## Pb₂MgO₂Br₂ (space group R3̄)
ML-HSEsol results
remark: without LO-TO splitting
highest-frequency Γ mode without LO–TO splitting: 571 1/cm

## La₅Sb₂O₁₀Br (space group C2/m)
ML-r²SCAN results
electron effective mass m*: 1.13 mₑ

## Sr₂DyRuO₆ (space group P2₁/c), neutral vacant O site, O-rich limit
ML-HSE06 results
E_f: 4.12 eV

## a-Hf–Lu–O–N (31.8 at.% Hf, 6.5 at.% Lu, 38.2 at.% O and 23.4 at.% N)
ML-r2SCAN with HSE06's shift results
remark: a learned potential made the glass; this method failed a lab check
estimated Tauc gap: 3.47 eV

## Na₃CaNiO₂F₃ (space group P2/c)
ML-r²SCAN results
ΔHf: -2.58 eV atom⁻¹

## RbPrCdTe₃ (space group Cmcm), vacant Cd site
ML-r2SCAN with HSE06 band edges results
remark: further charges may be stable; 4f levels left out
(0/1−) charge transition level above the VBM: 0.43 eV

## interface of GaAs₁₋ₓPₓ (x = 0.1875) with GaAs₁₋ₓSbₓ (x = 0.125), coherently strained to (001)-oriented InP
ML-HSE06 + SOC results
remark: this method failed a lab check
barrier height for electrons going from GaAs₀.₈₁₂₅P₀.₁₈₇₅ to GaAs₀.₈₇₅Sb₀.₁₂₅: -0.12 eV

## GaSi₂HgAsSe₄ (space group P3̄m1), vacant As site
ML-r2SCAN with HSE06 band edges results
remark: further charges may be stable
(0/1−) charge transition level above the VBM: 0.53 eV

## a-GeSiSbSe (atomic ratio Ge:Si:Sb:Se = 15:11:35:39)
ML-r2SCAN+D3 results
remark: a learned potential made the glass
per-atom formation energy: -0.10 eV atom⁻¹

## CoSn9H17C10N5O7 (space group Cm)
ML-r2SCAN+rVV10 results
hole effective mass mh*: 3.6 mₑ

## LaYO₃ (space group Pnma)
ML-r2SCAN+U, with HSE06's ε∞ results
total (electronic + ionic) dielectric constant: 34.4

## P42/mnm MoO2(100) on R-3c InF3(01-12)
ML-r2SCAN+rVV10 with HSE06 band edges results
remark: this method failed a lab check
barrier height ΦBn: 1.17 eV